Estimates, from a fitted model

# ML-estimated bulk modulus [GPa]; ML-estimated Vickers hardness [HV]; ML-estimated heat conductivity [W m⁻¹ K⁻¹]; ML-estimated characteristic Debye temperature [K]; ML-estimated shear modulus μ [GPa]
ZnS₀.₈O₀.₂ is 90 291 5.8 340 34.3
IrC₂O₆ (C2/c, monoclinic) is 39 615 7.0 300 22.9
SnMg₀.₀₃Te is 37 56 2.97 200 20.8
molybdenum monoxide is 230 1124 27.9 490 97
MgSi₂O₆ is 90 958 7.9 630 51
Al0.9499P0.0501 is 78 255 74 450 34.3
YP₁₅Ir₆Ru₄ is 210 1161 7.0 440 97
Fe₂W₄O₁₁ is 180 936 6.2 420 74